Surrogate-model predictions

{"formula": "hexagonal La2O3", "sg": "P-3m1", "case": "one Y atom in place of a host La atom with the F_i defect as its nearest neighbour", "xc": "ML-estimated HSE06", "association energy for Y_La(0) + F_i(0) → Y_La–F_i(0) [eV]": 0.19}
{"formula": "zinc-blende GaAs", "sg": "F-43m", "case": "single Ga atom replacing As in the first coordination shell of substitutional Mg on the Ga site", "xc": "ML-HSE06", "remark": "shallow levels aren't counted", "0/-1 level relative to the VBM [eV]": 0.54}
{"formula": "rutile TiO2", "sg": "P42/mnm", "case": "complex of one Zn atom in place of a host Ti atom and Fe substituting for Ti at nearest-neighbour separation", "xc": "ML-estimated HSE06", "remark": "shallow levels aren't counted", "transition level above valence band (-3/-4) [eV]": 3.24}
{"formula": "alpha-quartz SiO2", "case": "Re_Si-Be_i pair", "xc": "estimated HSE06", "remark": "shallow levels aren't counted", "ε(+1/0) − E_V [eV]": 6.04}
{"formula": "HfZrO4", "sg": "Pc", "case": "complex of substitutional potassium on the zirconium sublattice and a lithium atom at an interstitial site, an ordered alloy", "xc": "surrogate HSE06", "association energy for K_Zr(-3) + Li_i(+1) → K_Zr–Li_i(-2) [eV]": 0.8}
{"formula": "HfO2", "sg": "Pca21", "case": "+3 state of interstitial In atoms, polar orthorhombic", "xc": "ML-estimated HSE06", "long-range migration barrier [eV]": 2.23}
{"formula": "ZnTe", "sg": "F-43m", "case": "migration of interstitial Ge, zinc-blende, charge +4", "xc": "estimated HSE06", "kinetic barrier to long-range diffusion [eV]": 1.42}
{"formula": "GeO2", "case": "C in interstitial configuration, q = +4, rutile", "xc": "ML-predicted r2SCAN", "migration barrier [eV]": 1.28}